Rough figures, taken from calculations and perturbed at random.

The upper bound on the migration barrier (in all three dimensions) for P_i diffusion in rutile tin(IV) oxide (P42/mnm, q=+3) (remark: At the lowest form or the saddle a carrier is only weakly bound, and spreads over much of the supercell), according to approximate r²SCAN, is about 1.99 eV.
Here the upper bound on the migration barrier (in all three dimensions) for P migration by the interstitial mechanism in La2O3 (P-3m1, hexagonal, charge +5) (remark: The lowest form's or the saddle's largest moves, in the smaller cell and then in HSE06, add up to over 0.8 Å, so HSE06's value is less sure) is given by approximate r²SCAN as about 3.7 eV.
The approximate r²SCAN result for the upper bound on the migration barrier (in all three dimensions) of Ru_i diffusion in ZnO (zinc monoxide) (q=+2) (remark: At the highest saddle the closed shell isn't the lowest electronic state; If the spin changes on the way, to 4 unpaired electrons, the barrier in r2SCAN in the smaller cell could be as low as 1.13 eV; If the spin changes on the way, to 2 unpaired electrons, the barrier in r2SCAN could be as low as 1.01 eV; If the spin changes on the way, to 2 unpaired electrons, the barrier in HSE06 could be as low as 1.35 eV) is about 1.66 eV.
For B_i diffusion in zircon-type ZrSiO4 (I41/amd, q=+3), approximate r²SCAN gives the upper bound on the migration barrier (in all three dimensions) as about 2.95 eV.
As for Mo migration by the interstitial mechanism in LiTaO3 (R3c, rhombohedral, charge +6) (remark: In r2SCAN the search met a form with two or more host atoms on other elements' sites, 2.7 eV under the path's top; The lowest form's or the saddle's largest moves, in the smaller cell and then in HSE06, add up to over 0.8 Å, so HSE06's value is less sure), the upper bound on the migration barrier (in all three dimensions) with approximate r²SCAN comes out at about 4.88 eV.
